Machine-learning estimates for materials that may not exist (not simulated directly)

amorphous Ti–Zr alloy (80 at.% Ti and 20 at.% Zr) was studied in ML-r2SCAN (remark: a learned potential made the glass), where its energy of formation from the elements equals 0.1 eV atom⁻¹. Sulfur-site selenium (SeS) in cubic IrPS (P213, no. 198) was studied in ML-r²SCAN with HSE06 band edges (remark: further charges may be stable), where its acceptor ionization energy (0/−) equals 2.7 eV. Within ML-r²SCAN+rVV10, amorphous In49Sb23B16Zn12 oxide (remark: a learned potential made the glass) is found to have an elastic modulus (E) of 99 GPa. a-Nb0.05Te0.28Se0.67 was studied in ML-r²SCAN+rVV10 (remark: a learned potential made the glass), where its energy of formation from the elements equals 0.0 eV atom⁻¹. W as a dilute alloying solute in hexagonal Zr (P6/mmm, no. 191) was studied in ML-r2SCAN, where its heat of solution ΔH_sol from the pure element equals 1.3 eV. tetragonal ZnSnSe3 (I-42d, no. 122) was studied in ML-r2SCAN, where its formation energy equals -0.6 eV atom⁻¹. Within ML-r²SCAN+U, YCrSbO6 (Cc) is found to have a predicted band gap of 0.9 eV. Within ML-r²SCAN+rVV10, orthorhombic SrYAgTeSe2 (Cmcm, no. 63) is found to have a CBM effective mass of 0.8 m0. CdTe/Hg0.625Zn0.375Te on CdS0.125Te0.875(001) was studied in ML-HSE06 with spin–orbit coupling (remark: this method failed a lab check), where its barrier height for electrons going from CdTe to Hg0.625Zn0.375Te equals -0.6 eV. Within ML-r2SCAN, tetragonal BaY2Cu2 (I4/mmm, no. 139) is found to have a ħω_p of 3.1 eV. Within ML-r2SCAN, SrY2Se4 (P2/c) is found to have an isotopically pure average lattice thermal conductivity at 300 K (r2SCAN, BTE) of 3.0 W m⁻¹ K⁻¹. Within ML-r²SCAN+rVV10, MgSe (F-43m) (temperature: 300) is found to have an isotopically pure average lattice thermal conductivity at 300 K (r2SCAN, BTE) of 30 W m⁻¹ K⁻¹. bilayer PbH was studied in ML-r²SCAN+rVV10 (remark: this method failed a lab check), where its separation work equals 0.34 J/m². Within ML-PBEsol, a (211)-oriented cubic HfZn surface (Pm-3m, no. 221) is found to have an electron work function of 4.0 eV. Within ML-r2SCAN, tetragonal Ca2MgF6 (P42/mnm, no. 136) is found to have a shear modulus of elasticity of 31 GPa. Within ML-r²SCAN with HSE06 band edges, an Y5Ge3/6H-SiC(0001) Schottky contact (remark: this method failed a lab check) is found to have an n-type Schottky barrier height of 0.8 eV.